Surrogate-model predictions

crystal, symmetry, system, theory, remark, result
"crystalline InGaZnO4, with Ga and Zn ordered in rows", -, nearest-neighbor pair of Te substituting for O and a N atom occupying an O site, surrogate HSE06, shallow levels aren't counted, ε(+1/0) − E_V 1.93 eV
rutile SnO2, P42/mnm, C on O's site next to interstitial Li, surrogate HSE06, -, charge-conserving binding energy for C_O(+2) + Li_i(+1) → C_O–Li_i(+3) -0.46 eV
HfZrO4, -, "mobile interstitial Si with charge +2, ordered ferroelectric", surrogate r2SCAN, -, rate-limiting migration barrier 1.64 eV
4H-SiC, -, Li interstitial defect neighboring vanadium on the C site, ML-estimated HSE06, shallow levels aren't counted, transition level above valence band (+2/+1) 1.4 eV
β-Ga2O3, -, aluminum substituting for gallium paired with a nickel interstitial, estimated HSE06, -, binding energy (positive if they attract) (Al_Ga(0) + Ni_i(+2) → Al_Ga–Ni_i(+2)) 0.01 eV
wurtzite GaN, -, Sr(Ga) diffusing via V(Ga) in the -4 charge state, ML-predicted r2SCAN, -, rate-limiting migration barrier 2.53 eV
HfO2, Pca21, nearest-neighbor pair of Ta on the Hf site and an As atom occupying an O site, surrogate HSE06, shallow levels aren't counted, transition level below conduction band (-1/-2) 0.98 eV
α-Al2O3, -, As_O-Ga_Al pair, ML-HSE06, -, association energy for As_O(0) + Ga_Al(0) → As_O–Ga_Al(0) 0.34 eV
α-quartz SiO2, -, C on O's site next to interstitial Li, ML-HSE06, -, fixed-charge binding energy for C_O(+2) + Li_i(+1) → C_O–Li_i(+3) -1.64 eV
"zircon, ZrSiO4", -, one Co atom in an interstitial position and Si at a site normally held by O side by side, estimated HSE06, shallow levels aren't counted, +7/+6 thermodynamic level (from VBM) 0.99 eV
tetragonal GeO₂, -, pair made of Sb replacing Ge and the vanadium interstitial, estimated HSE06, -, "pair binding energy ((Sb_Ge–vanadiumᵢ)⁴⁺ formed from Sb_Ge⁺ + vanadiumᵢ³⁺, energy cost of separating the pair) -1.04 eV"
wurtzite BeO, P63mc, Ti-on-Be substitution paired with the Fe_i defect at nearest-neighbour distance, ML-HSE06, shallow levels aren't counted, +1/0 thermodynamic level (from VBM) 5.6 eV
wurtzite AlN, -, nearest-neighbor pair of sulfur substituting for nitrogen and phosphorus on the nitrogen site, ML-estimated HSE06, shallow levels aren't counted, transition level above valence band (+1/0) 5.22 eV
zinc-blende ZnS, F-43m, beryllium replacing a zinc atom paired with magnesium on the zinc site, ML-HSE06, -, binding energy of the complex formed via Be_Zn(+1) + Mg_Zn(0) → Be_Zn–Mg_Zn(+1) 0.09 eV
diamond, -, vacancy-mediated W_C (V_C partner) in the -1 charge state, estimated HSE06, -, hopping barrier for long-range diffusion 8.12 eV
bixbyite In2O3, -, Cr_i defect adjacent to an extra Fe atom between lattice sites, surrogate HSE06, shallow levels aren't counted, position of the +4/+3 level above the VBM 1.3 eV
bulk 2H-MoS2, -, nearest-neighbour pair of an interstitial O atom and substitutional Al on the Mo site, ML-HSE06, shallow levels aren't counted, transition level above valence band (-1/-2) 0.71 eV
zinc-blende GaP, F-43m, 1NN complex of one B atom in place of a host Ga atom with substitutional S on the P site, ML-HSE06, -, equilibrium binding energy at mid-gap -0.07 eV
TiO2, -, "Zn_int(0), anatase", ML-r2SCAN, -, long-range migration barrier 0.89 eV
diamond cubic Si, Fd-3m, aluminum on the silicon site next to a vacant silicon site, surrogate HSE06, shallow levels aren't counted, transition level below conduction band (+1/0) 0.93 eV
2H-WS2, -, nearest-neighbor pair of Zr replacing a W atom and Ta at a W site, ML-predicted HSE06, -, binding energy associated with Ta_W(-1) + Zr_W(-2) → Ta_W–Zr_W(-3) -1.12 eV
bixbyite Y2O3, -, In_Y-Li_i complex, ML-HSE06, shallow levels aren't counted, ε(+1/-1) − E_V 4.87 eV
zircon-type hafnium silicate, -, Ti substituting for Hf adjacent to vanadium at an interstitial site, estimated hybrid DFT (HSE06), -, "binding energy Eb (Ti_Hf⁰ + vanadium_i⁺¹ ⇌ (Ti_Hf–vanadium_i)⁺¹, positive means attraction) 1.57 eV"
fluorite CaF2, -, Mg atom occupying a Ca site paired with a F interstitial, ML-estimated HSE06, shallow levels aren't counted, transition level above valence band (0/-1) 2.04 eV